# Approximate values from a learned model for real and hypothetical materials (not simulated directly)

When FeB4 on a 6H-SiC(000-1) substrate is calculated with ML-r2SCAN with HSE06 band edges (remark: this method failed a lab check), the φ_Bn is 0.85 eV. When TiCu2Al on a ZnO(000-1) substrate is calculated with ML-r2SCAN with HSE06 band edges (remark: this method failed a lab check), the φ_Bn is 0.21 eV. When Ti3SiC2 on a 3C-SiC(001) substrate is calculated with ML-r2SCAN with HSE06 band edges (remark: this method failed a lab check), the φ_Bn is 0.18 eV. When PdCu on a Si(001) substrate, with Al segregation is calculated with ML-r2SCAN with HSE06 band edges (remark: this method failed a lab check), the φ_Bn is 0.60 eV.